Correction: the ML-estimated highest phonon frequency of BaAuC2 is 1971 cm⁻¹. Cl4InSc exhibits an ML-estimated atomic volume Ω of 28.3 Å³.